Estimates, from a fitted model

Columns: ML-estimated lattice constant a [nm]; ML-estimated mean atomic volume [Å³/atom]
NaMgP (P4/nmm) 0.4382 21
FeSc$_4$Yb (F$\bar{4}$3m, no. 216) 1.138 23
Ba$_{2.32}$Sr$_{0.68}$MgTa$_2$O$_9$ (P$\bar{3}$m1, no. 164) 0.5607 13.7
Sr4SbAsSe (I4mm) 0.5500 33
Nb$_4$O$_{0.008}$Cu$_{0.192}$GeN$_2$ (I4/mcm, no. 140) 0.692 13.4
CeLi$_{1.11}$As$_{1.95}$Sb$_{0.05}$ (P4/nmm, no. 129) 0.4373 21
AgCdLa (P$\bar{6}$2m, no. 189) 0.749 25
Lu6AlO12 (R-3) 0.967 13.3
C$_2$CaGa$_2$ (P$\bar{3}$m1, no. 164) 0.3542 13.8
BrGe$_2$H$_3$O (I4$_1$/a, no. 88) 0.959 16.6
Ag$_2$CdSiTe$_4$ (I$\bar{4}$2m, no. 121) 0.6283 30
Sc3Cu0.28Ge0.72N0.86 (Pm-3m) 0.649 16.8
Al$_2$BaGe$_2$LuN$_5$O$_2$ (P6$_3$mc, no. 186) 0.5846 13.3
CLiO$_5$Zr (P6$_3$/mmc, no. 194) 0.4916 11.0
Co$_3$MgN (Pm$\bar{3}$m, no. 221) 0.3743 10.9
Co$_2$O$_6$PrSr (P4/mmm, no. 123) 0.3842 11.1
ZrRh2Ge (Fm-3m) 0.651 15.4
Ho$_2$MgTe$_4$ (Fd$\bar{3}$m, no. 227) 1.236 34
Li$_2$O$_6$SiTe (R3, no. 146) 0.5224 9.9
BaS$_2$Ta (P6$_3$/mmc, no. 194) 0.4278 23
HoORu$_3$ (Pm$\bar{3}$m, no. 221) 0.4113 14.2
ErPdGa2 (P4/nmm) 0.6218 18.0
EuPr5 (P6/mmm) 0.5078 37
AgORhS (P4/nmm, no. 129) 0.3444 15.2